These calculated values have been blurred a little, so none is exact.

When F on O's site next to N on O's site in HfO2 (Pca21) is treated with approximate r2SCAN, the lowest energy found relative to the nearest pair (charge 0, 4.12 Å apart) is 0.1 eV.
[approximate r2SCAN+rVV10 with HSE06 band edges] The hole barrier from the lower sheet into the upper for GaS on SnSe2 (remark: this method failed a lab check: barrier for holes) is about 0.3 eV.
Going by approximate r2SCAN with hybrid band edges, the hole barrier for monolayer WS₂ with a Hf₀.₉Al₀.₁O₁.₉₅ overlayer (remark: a learned potential made the glass; this method failed its lab check) should be about 1.9 eV.
Within the approximate r2SCAN+rVV10 with HSE06 band edges approximation, the valence offset (film less substrate) for the orthorhombic SrZrO₃(001)/orthorhombic Rh₂S₃(001) interface takes the value about -2.10 eV.
Evaluating the migration barrier (in all three dimensions) for O migration by the interstitial mechanism in ZnTe (F-43m, zinc-blende, charge -2) with approximate HSE06 gives about 1.9 eV.
For substitutional As on Si site 8 (6 Ti and 2 Si neighbors) in the film of the amorphous Ti₀.₆₂Si₀.₃₈/Si contact (sample 1), approximate r2SCAN (Ansatz, unrelaxed, k points: 4) gives the segregation energy from the bulk as about -0.84 eV.
Next is Cmcm Pd3Te2(110) on Pmmn CuTe(001), where approximate r2SCAN+rVV10 puts the work of separation at 0.00 J/m².
With approximate r2SCAN+rVV10 with HSE06 band edges, the electron barrier from the lower sheet into the upper for MgBr2 on BiITe is 2.5 eV.
In the approximate HSE06 description of the Ca_Ga-Fe_Ga complex in wurtzite GaN, the transition level below conduction band (+1/0) is 3.17 eV.
Turning to tetragonal V₃B₂(201) on top of tetragonal InGaP₂(112) [zincblende (110)] (remark: this method failed a lab check: a barrier's change between two metals on one substrate), the approximate r2SCAN+rVV10 with HSE06 band edges hole barrier amounts to about 1.4 eV.
For a system consisting of monolayer MoTe2 on Ti(10-10) (remark: the sheet didn't stay whole), the approximate r2SCAN+rVV10 unrelaxed work of separation is 2.0 J/m².
Within approximate r2SCAN (VASP, relaxed), the segregation energy from the bulk for the P_Si point defect in layer 2 of Si₀.₅Ge₀.₅/a-Ni₀.₅₀(Si,Ge)0.50 interface sample 4 (site 4, coordination environment: 1 Ni, 2 Ge, 2 Si) comes to -0.92 eV.
If approximate r2SCAN is used for Sn migration by the vacancy mechanism in W (Im-3m, bcc, on W's site, paired with a vacancy of W), the resulting vacancy formation energy is 4.01 eV.
When Nb on Hf's site next to Sr on Hf's site in monoclinic HfO2 (P21/c) (remark: the host may rearrange around Sr_Hf(0)) is treated with approximate HSE06, the binding energy (positive if they attract) (between neutral defects) is about 3.12 eV.
The approximate r2SCAN binding energy (positive if they attract) (N_O(+3) + Si_Hf(0) → N_O–Si_Hf(+3)) for the N_O-Si_Hf complex in monoclinic HfO₂ (P2₁/c) (remark: the host may rearrange around N_O(+3)) is about 2.43 eV.
The electron barrier from the lower sheet into the upper for ScOBr on HfS2, according to approximate r2SCAN+rVV10 with HSE06 band edges, is 1.37 eV.
The predicted binding energy (positive if they attract) (between neutral defects) for the F_O-S_O complex in alpha-quartz SiO₂ (P3₂21) (remark: the host may rearrange around F_O(0)), using approximate HSE06, is 0.05 eV.
The approximate r2SCAN number for the lowest energy found relative to the nearest pair (charge +2, 5.08 Å apart) of the Si_In-Ti_In complex in bixbyite In₂O₃ (Ia3̄) is about 0.59 eV.
